Predictions of a model fitted to DFT for materials that may not exist.

HfSrBiSbO6 (space group F-43m, #216)
functional: ML-r2SCAN
estimated band-gap energy: 2.1 eV

PbBi6BI12 (space group R-3, #148)
functional: ML-r²SCAN+rVV10
modulus of rigidity (G): 6 GPa

SrHo2Te3 (space group I-4m2, #119), (103) slab
functional: ML-RPBE
RPBE-calculated adsorption energy E_ads for CH3: 0.5 eV

amorphous Ti0.68Al0.21Si0.11Ox
functional: ML-r2SCAN
remark: a learned potential made the glass
formation energy per atom: -2.9 eV per atom